Machine-learning estimates for possibly hypothetical materials (not first-principles results):

Compound & Space group & Case & Method & Remark & Result \\
\hline
BeTe & P6422 & (20-21) surface, from the bulk band edges & ML-r²SCAN+rVV10 & - & ionization energy 5.28 eV \\
β-Al0.5In0.5GaO3/β-Al1.25In0.5Ga0.25O3 on β-Ga2O3(−201) & - & - & an ML model of a dielectric-dependent hybrid + spin-orbit coupling & this method failed a lab check & hole barrier from the first layer into the second 0.32 eV \\
CoHg2O6Te & P2_1/c & - & ML-r²SCAN+U & - & shear modulus 53 GPa \\
Zr (zirconium) & P6_3/mmc & dilute Y impurity & ML-r²SCAN & - & heat of solution from its element 0.35 eV \\
amorphous Zn80Si20 & - & - & ML-r²SCAN & a learned potential made the glass & density 6.01 g/cm³ \\
amorphous La0.6Zr0.4O1.7 on GaN & - & - & ML-r²SCAN with hybrid band edges & a learned potential made the glass; this method failed a lab check & electron barrier 1.72 eV \\
Ti3Al3Cu3Ir3Au & P-62m & - & ML-r²SCAN & - & bulk modulus 186 GPa \\
Tutton salt Rb2Mg(SeO4)2·6H2O & - & - & ML-r²SCAN & - & estimated band gap 4.94 eV \\
amorphous Hf36Ba24Co21Si19 oxide & - & - & ML-r²SCAN with HSE06's shift & a learned potential made the glass; this method failed a lab check & estimated Tauc gap 4.59 eV \\
Rb2UO4 & I4/mmm & Rb migration by the interstitial mechanism, charge: 1, path: the easiest & ML-r²SCAN on a learned potential's paths & - & migration barrier 0.30 eV \\
Zr3Zn12Ag & P4/mmm & - & ML-r²SCAN & - & bulk modulus 106 GPa \\
RbVF4·2H2O & C2/c & (010) surface, from the bulk band edges & ML-r²SCAN+U & - & ionization energy 4.69 eV \\
amorphous As25Ge5Si9S61 & - & - & an ML model of a learned potential & - & density 2.52 g/cm³ \\
LaO6TaTi & Pna2_1 & (100) surface plane, from the bulk band edges & ML-r²SCAN & - & ionization energy 6.98 eV \\
interface of β-AlGaO3 with β-Ga2O3, coherently strained to (010)-oriented β-Al1.25Ga0.75O3 & - & - & an ML model of a dielectric-dependent hybrid + spin-orbit coupling & this method failed a lab check & electron barrier from the first layer into the second -1.18 eV \\
Ba14HoGe7P5O42 & P21/m & - & ML-r²SCAN & - & static permittivity 14.3 \\
a-Si0.66B0.2Hf0.14O1.9 & - & - & ML-r²SCAN+rVV10 & a learned potential made the glass & density 2.99 g/cm³ \\
NbNi3 on In2AsP(110) & - & - & ML-r²SCAN with HSE06 band edges & this method failed a lab check & electron barrier -0.09 eV \\
a-Si0.67Mg0.25Ti0.08O1.75 & - & - & ML-r²SCAN & a learned potential made the glass & formation energy -2.93 eV/atom \\
a-SiHfOx (Si:Hf = 78:22) & - & - & ML-r²SCAN+rVV10 & a learned potential made the glass & formation energy -3.10 eV/atom \\
Na8Se & I4/mmm & - & ML-r²SCAN & - & shear modulus 4.74 GPa \\
monolayer antimonene on Au(100) & - & - & ML-r²SCAN+rVV10 with HSE06 band edges & this method failed a lab check & electron barrier 0.79 eV \\
Cs2MnBr4I2 & I4/mmm & - & ML-r²SCAN+U+rVV10 & - & hole mass 0.99 m_e \\
Ca2O8Se3 & P-1 & at 300 kelvin & ML-r²SCAN & - & isotopically pure lattice thermal conductivity 1.56 W/(m K) \\